BaGe$_{0.5}$Ti$_{0.5}$O$_{3}$/Ag$_{0.5}$Na$_{0.5}$SbO$_{3}$ heterojunction on a (001) SrTiO$_{3}$ substrate / an ML model of a dielectric-dependent hybrid+SOC (remark: this method failed a lab check) / valence band lineup (BaTi$_{0.5}$Ge$_{0.5}$O$_{3}$ measured from Na$_{0.5}$Ag$_{0.5}$SbO$_{3}$) -0.51 eV
β-In$_{0.5}$Al$_{1.5}$O$_{3}$/β-Ga$_{1.5}$Al$_{0.5}$O$_{3}$ heterojunction on a (−201) β-Al$_{0.25}$Ga$_{1.75}$O$_{3}$ substrate / an ML model of a dielectric-dependent hybrid+SOC (remark: this method failed a lab check) / valence band lineup (β-Al$_{1.5}$In$_{0.5}$O$_{3}$ measured from β-Al$_{0.5}$Ga$_{1.5}$O$_{3}$) 0.00 eV
PbSn$_{0.25}$Zr$_{0.75}$O$_{3}$/SrHfO$_{3}$ heterojunction on a (001) BaSnO$_{3}$ substrate / an ML model of a dielectric-dependent hybrid+SOC (remark: this method failed a lab check) / valence band lineup (PbZr$_{0.75}$Sn$_{0.25}$O$_{3}$ measured from SrHfO$_{3}$) 1.09 eV
β-Ga$_{1.25}$Al$_{0.75}$O$_{3}$/β-In$_{0.25}$Al$_{0.75}$GaO$_{3}$ heterojunction on a (001) β-Al$_{0.25}$Ga$_{1.75}$O$_{3}$ substrate / an ML model of a dielectric-dependent hybrid+SOC (remark: this method failed a lab check) / valence band lineup (β-Al$_{0.75}$Ga$_{1.25}$O$_{3}$ measured from β-Al$_{0.75}$In$_{0.25}$GaO$_{3}$) -0.03 eV
Ca0.5Pb0.5Zr0.75Sn0.25O3/Ba0.5Pb0.5HfO3 on CaZr0.75Ti0.25O3(001) / an ML model of a dielectric-dependent hybrid+SOC (remark: this method failed a lab check) / valence band lineup (Ca$_{0.5}$Pb$_{0.5}$Zr$_{0.75}$Sn$_{0.25}$O$_{3}$ measured from Ba$_{0.5}$Pb$_{0.5}$HfO$_{3}$) 0.52 eV
β-In$_{0.5}$Al$_{0.5}$GaO$_{3}$/β-Al$_{0.5}$In$_{0.25}$Ga$_{1.25}$O$_{3}$ heterojunction on a (010) β-Ga$_{2}$O$_{3}$ substrate / an ML model of a dielectric-dependent hybrid+SOC (remark: this method failed a lab check) / valence band lineup (β-Al$_{0.5}$In$_{0.5}$GaO$_{3}$ measured from β-Al$_{0.5}$In$_{0.25}$Ga$_{1.25}$O$_{3}$) 0.12 eV
β-In$_{0.5}$Al$_{1.5}$O$_{3}$/β-Al$_{0.75}$In$_{0.5}$Ga$_{0.75}$O$_{3}$ heterojunction on a (010) β-Al$_{0.25}$Ga$_{1.75}$O$_{3}$ substrate / an ML model of a dielectric-dependent hybrid+SOC (remark: this method failed a lab check) / valence band lineup (β-Al$_{1.5}$In$_{0.5}$O$_{3}$ measured from β-Al$_{0.75}$In$_{0.5}$Ga$_{0.75}$O$_{3}$) -0.28 eV
LaScO$_{3}$/BaHf$_{0.25}$Zr$_{0.75}$O$_{3}$ heterojunction on a (001) PrScO$_{3}$ substrate / an ML model of a dielectric-dependent hybrid+SOC (remark: this method failed a lab check) / valence band lineup (LaScO$_{3}$ measured from BaZr$_{0.75}$Hf$_{0.25}$O$_{3}$) 0.41 eV
β-In$_{0.5}$Al$_{1.5}$O$_{3}$/β-Al$_{0.5}$In$_{0.25}$Ga$_{1.25}$O$_{3}$ heterojunction on a (001) β-AlGaO$_{3}$ substrate / an ML model of a dielectric-dependent hybrid+SOC (remark: this method failed a lab check) / valence band lineup (β-Al$_{1.5}$In$_{0.5}$O$_{3}$ measured from β-Al$_{0.5}$In$_{0.25}$Ga$_{1.25}$O$_{3}$) -0.29 eV
NaSbO3/CaSnO3 on PrScO3(001) / an ML model of a dielectric-dependent hybrid+SOC (remark: this method failed a lab check) / valence band lineup (NaSbO$_{3}$ measured from CaSnO$_{3}$) 0.18 eV
β-Al$_{0.5}$In$_{0.25}$Ga$_{1.25}$O$_{3}$/β-Al$_{1.25}$In$_{0.5}$Ga$_{0.25}$O$_{3}$ heterojunction on a (010) β-AlGaO$_{3}$ substrate / an ML model of a dielectric-dependent hybrid+SOC (remark: this method failed a lab check) / valence band lineup (β-Al$_{0.5}$In$_{0.25}$Ga$_{1.25}$O$_{3}$ measured from β-Al$_{1.25}$In$_{0.5}$Ga$_{0.25}$O$_{3}$) 0.24 eV
KNb$_{0.75}$Ta$_{0.25}$O$_{3}$/Pb$_{0.5}$Sr$_{0.5}$TiO$_{3}$ heterojunction on a (001) NdScO$_{3}$ substrate / an ML model of a dielectric-dependent hybrid+SOC (remark: this method failed a lab check) / valence band lineup (KTa$_{0.25}$Nb$_{0.75}$O$_{3}$ measured from Sr$_{0.5}$Pb$_{0.5}$TiO$_{3}$) -0.82 eV
Sr$_{0.5}$Ca$_{0.5}$Hf$_{0.25}$Sn$_{0.75}$O$_{3}$/Na$_{0.5}$K$_{0.5}$SbO$_{3}$ heterojunction on a (001) AgTaO$_{3}$ substrate / an ML model of a dielectric-dependent hybrid+SOC (remark: this method failed a lab check) / valence band lineup (Sr$_{0.5}$Ca$_{0.5}$Hf$_{0.25}$Sn$_{0.75}$O$_{3}$ measured from K$_{0.5}$Na$_{0.5}$SbO$_{3}$) -0.01 eV
β-Al$_{1.25}$In$_{0.25}$Ga$_{0.5}$O$_{3}$/β-Ga$_{1.25}$Al$_{0.75}$O$_{3}$ heterojunction on a (010) β-Al$_{0.5}$In$_{0.5}$GaO$_{3}$ substrate / an ML model of a dielectric-dependent hybrid+SOC (remark: this method failed a lab check) / valence band lineup (β-Al$_{1.25}$In$_{0.25}$Ga$_{0.5}$O$_{3}$ measured from β-Al$_{0.75}$Ga$_{1.25}$O$_{3}$) -0.18 eV
PbSnO$_{3}$/KSb$_{0.5}$Ta$_{0.5}$O$_{3}$ heterojunction on a (001) NaTaO$_{3}$ substrate / an ML model of a dielectric-dependent hybrid+SOC (remark: this method failed a lab check) / valence band lineup (PbSnO$_{3}$ measured from KTa$_{0.5}$Sb$_{0.5}$O$_{3}$) 1.22 eV
β-AlGa$_{0.75}$In$_{0.25}$O$_{3}$/β-AlGa$_{0.5}$In$_{0.5}$O$_{3}$ heterojunction on a (001) β-Al$_{0.25}$In$_{0.25}$Ga$_{1.5}$O$_{3}$ substrate / an ML model of a dielectric-dependent hybrid+SOC (remark: this method failed a lab check) / valence band lineup (β-AlIn$_{0.25}$Ga$_{0.75}$O$_{3}$ measured from β-AlIn$_{0.5}$Ga$_{0.5}$O$_{3}$) -0.13 eV